{"formula": "orthorhombic Y3Mg2RhIr2In", "sg": "Amm2", "case": "(010) slab", "xc": "ML-r2SCAN", "surface energy [J/m²]": 1.26}
{"formula": "monoclinic GaNbSbO5", "sg": "C2", "case": "(001) slab", "xc": "ML-r2SCAN", "surface energy [J/m²]": 0.39}
{"formula": "orthorhombic GaTa3N6", "sg": "Cmc21", "case": "(100) slab", "xc": "ML-r2SCAN", "surface energy [J/m²]": 1.49}
{"formula": "hexagonal Fe6Ge2Si", "sg": "P-62m", "case": "(11-21) slab", "xc": "ML-r2SCAN", "surface energy [J/m²]": 1.65}
{"formula": "trigonal Ba4Nb2SO8", "sg": "P-31m", "case": "(10-11) slab", "xc": "ML-r2SCAN", "surface energy [J/m²]": 0.59}
{"formula": "EuTa2WS6", "sg": "P-6", "case": "(0001) surface", "xc": "ML-r2SCAN+rVV10", "surface energy [J/m²]": 0.86}
{"formula": "monoclinic La4SbO4I", "sg": "C2/m", "case": "(310) slab", "xc": "ML-r2SCAN+D4", "surface energy [J/m²]": 0.71}
{"formula": "Mg2Ag5", "sg": "Ibam", "case": "(101) surface", "xc": "ML-r2SCAN", "surface energy [J/m²]": 0.95}
{"formula": "AsF5", "sg": "P63/mmc", "case": "(21-31) surface", "xc": "ML-r2SCAN+rVV10", "surface energy [J/m²]": 0.09}
{"formula": "hexagonal Mg3CN3", "sg": "P63/mmc", "case": "(11-20) slab", "xc": "ML-r2SCAN+rVV10", "surface energy [J/m²]": 1.15}
{"formula": "cubic dimolybdenum nitride", "sg": "Fd-3m", "case": "(110) slab", "xc": "ML-r2SCAN", "surface energy [J/m²]": 2.59}
{"formula": "orthorhombic BaRh2Al3", "sg": "Cmcm", "case": "(130) slab", "xc": "ML-r2SCAN", "surface energy [J/m²]": 1.16}